Approximate values: calculated results with some random noise added.

The electron barrier obtained with approximate r2SCAN+rVV10 with HSE06 band edges for monolayer platinum diselenide/Td-MoTe$_2$ (remark: this method failed a lab check: a barrier's change between two contacts, against spectra) is 0.43 eV.
For a defect pair of zinc on the gallium site and lithium on the gallium site in monoclinic gallium oxide, the binding energy (positive if they attract) (Li_Ga(-2) + Zn_Ga(-1) → Li_Ga–Zn_Ga(-3)) expected from approximate hybrid DFT (HSE06) is -0.61 eV.
We report the approximate HSE06+SOC hole barrier from the first layer into the second for the In$_{0.625}$Al$_{0.0625}$Ga$_{0.3125}$P/aluminum arsenide heterojunction on GaAs(001) as about 0.18 eV.
This section concerns a defect pair of zinc on the gallium site and beryllium on the gallium site in monoclinic gallium oxide, whose transition level below conduction band (-1/-2) in approximate hybrid DFT (HSE06) is about 2.7 eV.
Our approximate DFT (r2SCAN) estimate of the free energy of segregation to grain boundaries for the W(I) alloy at 700 K is about -2.52 eV.
The valence offset (film less substrate) for Pbam Bi2Al4O9(001) on P4mm PbTiO3(100), according to approximate r2SCAN+rVV10 with HSE06 band edges, is about -0.4 eV.
As for a defect pair of an interstitial hydrogen atom and barium on the hafnium site in m-hafnium oxide (remark: the host may rearrange around Ba_Hf–H_i(+1); the host may rearrange around Ba_Hf(0)), the binding energy (positive if they attract) (Ba_Hf(0) + H_i(+1) → Ba_Hf–H_i(+1)) with approximate PBE0 comes out at about 0.47 eV.
In this work, the transition level above valence band (+1/0) for a defect pair of titanium on the hafnium site and gallium on the hafnium site in ordered Hf$_{0.5}$Zr$_{0.5}$O$_2$ (Pc, atomically ordered alloy) (remark: the host may rearrange around Ga_Hf–Ti_Hf(+1)) at the approximate PBE0 level is 0.54 eV.
